Estimated by a model fitted to DFT

Task: estimate the ML-estimated r2SCAN+rVV10 result for a film of Li (110) on W₂B (101) (CuAl2 type) (remark: this method has passed no lab check, and failed one on pairs that react).
Answer: work of separation 2.6 J/m²

Task: estimate the ML-estimated r2SCAN+rVV10 result for P-3m1 La2O2Se(01-11) on I4/mmm Ba2ZrO4(001).
Answer: work of separation 0.9 J/m²

Q: What does ML-estimated r2SCAN+rVV10 give for HfO₂ (011) (Pbca) covered by orthorhombic Ni₂Si (001) (remark: this method failed a lab check: work of separation)?
A: The work of separation is 1.7 J/m².

Task: estimate the ML-estimated r2SCAN+rVV10 result for a film of Li (110) on LiYF₄ (101) (scheelite type) (remark: this method failed a lab check: a work of adhesion's change between two substrates).
Answer: work of separation 0.7 J/m²

Q: What does ML-estimated r2SCAN+rVV10 give for cubic Pt (110) covered by orthorhombic Ag₃Sn (021)?
A: The work of separation is 3.3 J/m².

Q: What does ML-estimated r2SCAN+rVV10 give for cubic Fe (110) covered by cubic HfN (100)?
A: The work of separation is 2.9 J/m².

Q: What does ML-estimated r2SCAN+rVV10 give for cubic Rb₂Se (111) covered by rhombohedral As (0001) (remark: this method failed a lab check: work of separation)?
A: The work of separation is 0.2 J/m².

Q: What does ML-estimated r2SCAN+rVV10 give for hexagonal ThNi₂ (0001) covered by hexagonal Ti₂GaN (0001)?
A: The work of separation is 4.8 J/m².

Q: What does ML-estimated r2SCAN+rVV10 give for orthorhombic ZrO₂ (110) covered by cubic SrTl (110) (remark: this method failed a lab check: work of separation)?
A: The work of separation is 1.4 J/m².

Task: estimate the ML-estimated r2SCAN+rVV10 result for hexagonal AuSn (101̄1) covered by cubic LaTe (100).
Answer: work of separation 1.4 J/m²

Task: estimate the ML-estimated r2SCAN+rVV10 result for cubic K (111) covered by hexagonal Ti₂InN (0001).
Answer: work of separation 1.1 J/m²

Task: estimate the ML-estimated r2SCAN+rVV10 result for Fm-3m Pt(111) on Ibam SiS2(100) (remark: this method failed a lab check: work of separation).
Answer: work of separation 1.1 J/m²

Q: What does ML-estimated r2SCAN+rVV10 give for cubic Li (110) covered by hexagonal ScTe (101̄3)?
A: The work of separation is 1 J/m².

Q: What does ML-estimated r2SCAN+rVV10 give for tetragonal InGaSb₂ (001) [zincblende (100)] covered by cubic CuAu₃ (100) (remark: this method failed a lab check: work of separation)?
A: The work of separation is 1.7 J/m².

Task: estimate the ML-estimated r2SCAN+rVV10 result for monoclinic ZrS₃ (001) covered by trigonal SiTe₂ (0001) (remark: this method failed a lab check: work of separation).
Answer: work of separation 0.2 J/m²

Task: estimate the ML-estimated r2SCAN+rVV10 result for hexagonal WS₂ (0001) covered by hexagonal CuI (101̄0).
Answer: work of separation 0.2 J/m²

Q: What does ML-estimated r2SCAN+rVV10 give for orthorhombic Y₃TaO₇ (110) covered by hexagonal Sr (0001) (remark: this method failed a lab check: work of separation)?
A: The work of separation is 1 J/m².

Q: What does ML-estimated r2SCAN+rVV10 give for cubic BN (100) covered by tetragonal BaSrTi₂O₆ (110) [perovskite (100)]?
A: The work of separation is 3 J/m².

Task: estimate the ML-estimated r2SCAN+rVV10 result for Fm-3m Pd(111) on P63/mmc MoSe2(0001) (remark: this method failed a lab check: work of separation).
Answer: work of separation 1.4 J/m²

Task: estimate the ML-estimated r2SCAN+rVV10 result for tetragonal Hf₂Si (211) covered by hexagonal Ti₂AlC (0001).
Answer: work of separation 4.1 J/m²

Task: estimate the ML-estimated r2SCAN+rVV10 result for I4/mcm Ta5Si3(101) on Fm-3m Rb2Se(111) (remark: this method failed a lab check: work of separation).
Answer: work of separation 0.8 J/m²

Q: What does ML-estimated r2SCAN+rVV10 give for orthorhombic Ni₂Ge (001) covered by tetragonal Hf₅Te₄ (110)?
A: The work of separation is 2.3 J/m².

Q: What does ML-estimated r2SCAN+rVV10 give for cubic Rh (110) covered by cubic SrHg (110)?
A: The work of separation is 3.2 J/m².

Q: What does ML-estimated r2SCAN+rVV10 give for Ir(111) on Hf-ended HfB2(0001) (aluminium diboride structure) (remark: this method has passed no lab check, and failed one on pairs that react)?
A: The work of separation is 6.2 J/m².

Q: What does ML-estimated r2SCAN+rVV10 give for a film of Cu (111) on CaF₂ (111) (fluorite type) (remark: this method failed a lab check: a work of adhesion's change between two substrates)?
A: The work of separation is 0.4 J/m².

Task: estimate the ML-estimated r2SCAN+rVV10 result for Fm-3m Co2MnGe(111) on P4/nmm LaOF(101) (remark: this method failed a lab check: work of separation).
Answer: work of separation 1.7 J/m²

Q: What does ML-estimated r2SCAN+rVV10 give for tetragonal BaZrN₂ (001) covered by rhombohedral Ti₈C₅ (011̄2) (remark: this method failed a lab check: work of separation)?
A: The work of separation is 1.5 J/m².

Task: estimate the ML-estimated r2SCAN+rVV10 result for a film of Mo (110) on YPO₄ (100) (zircon type) (remark: this method failed a lab check: a work of adhesion's change between two substrates).
Answer: work of separation 1.1 J/m²

Q: What does ML-estimated r2SCAN+rVV10 give for hexagonal NbGe₂ (101̄0) covered by monoclinic TaAs₂ (201̄)?
A: The work of separation is 2.3 J/m².

Q: What does ML-estimated r2SCAN+rVV10 give for tetragonal ScVO₄ (110) covered by orthorhombic CuSe₂ (001) (remark: this method failed a lab check: work of separation)?
A: The work of separation is 0.3 J/m².

Q: What does ML-estimated r2SCAN+rVV10 give for cubic CdF₂ (110) covered by hexagonal CoSn (0001) (remark: this method failed a lab check: work of separation)?
A: The work of separation is 1 J/m².

Task: estimate the ML-estimated r2SCAN+rVV10 result for rhombohedral KNO₃ (112̄0) covered by cubic Rh (111) (remark: this method failed a lab check: work of separation).
Answer: work of separation 0.7 J/m²